* Mn2TiTe6 (space group I-42m): ML-r²SCAN+rVV10 shear modulus 13 GPa
* Ba3CrV2O9 (space group C2/m): ML-r²SCAN+U shear modulus 95 GPa
* La4MgSc4As4 (space group I-4m2): ML-r2SCAN meta-GGA shear modulus 37 GPa
* Mo2Au3P (space group P6_3/mmc, hexagonal): ML-r2SCAN meta-GGA shear modulus 45 GPa
* Tl2Zn(SO4)2·6H2O (space group P21/c): ML-r2SCAN meta-GGA shear modulus 9 GPa
* BaCa2Al2(PO4)2(OH)Cl4·2H2O (space group P21/m): ML-r2SCAN meta-GGA shear modulus 31 GPa
* Li6MgTe4 (space group Fd-3m, cubic): ML-r²SCAN+rVV10 shear modulus 14 GPa
* BaLa3Y2ScHfO12 (space group P2_1, monoclinic): ML-r2SCAN meta-GGA shear modulus 74 GPa
* Ni2GaSbO6 (space group R3, rhombohedral): ML-DFT (PBEsol) shear modulus 86 GPa
* Ba5Re3O15Cl (space group P6_3cm, hexagonal): ML-r2SCAN meta-GGA shear modulus 24 GPa
* ordered Ga0.5Al0.5Te (space group I-42d, tetragonal): ML-r2SCAN meta-GGA shear modulus 18 GPa
* LaCu2O4 (space group I4_1/a, tetragonal): ML-r²SCAN+rVV10 shear modulus 53 GPa
* Cu3MoTe4 (space group P-43m, cubic): ML-r²SCAN+rVV10 shear modulus 17 GPa
* Y3AsS2 (space group P-3m1, trigonal): ML-r²SCAN+rVV10 shear modulus 57 GPa
* C6H6OS4 (space group Cc, monoclinic): ML-r²SCAN+rVV10 shear modulus 5 GPa
* Y6Sb5P4Se3 (space group P3c1, trigonal): ML-r2SCAN meta-GGA shear modulus 34 GPa